Compound; Space group; Theory; Optical anisotropy Δn in the long-wavelength limit
C9H10TcO9Sm; P-1; ML-r²SCAN+rVV10 shifted to the HSE06 gap; 0.124
YbScPuO6; P-31c; ML-r²SCAN shifted to the HSE06 gap + spin-orbit coupling; 0.180
Sr3As4S; P21/c; ML-r²SCAN+rVV10 shifted to the HSE06 gap; 0.41
Rb3Ca2NpSe6; C2/m; ML-r²SCAN+rVV10 shifted to the HSE06 gap; 0.146